Machine-learning estimates (not calculations).

[ML-r2SCAN meta-GGA] Ti2Ir2La (P4/mbm): interband ε2 (2 eV) = 22.3
[ML-r2SCAN meta-GGA] CaGaSn (P3m1): interband ε2 (2 eV) = 20.5